Estimated by a model fitted to DFT

Task: estimate the surrogate r²SCAN+rVV10 result for cubic Ba3SnO (110) deposited on L21 Co2MnAl (110).
Answer: work of separation 1.25 J/m²

Q: What does surrogate r²SCAN+rVV10 give for α-V3S (101) deposited on CsCl-type LiTl (110)?
A: The work of separation is 1.86 J/m².

Q: What does surrogate r²SCAN+rVV10 give for 413 MAX phase AlTi4N3 (0001) deposited on hexagonal NbN (10-10)?
A: The work of separation is 4.87 J/m².

Q: What does surrogate r²SCAN+rVV10 give for Pm-3m FeRh(110) on I-42d CuAlTe2(001) (remark: this method failed a lab check: work of separation)?
A: The work of separation is 1.56 J/m².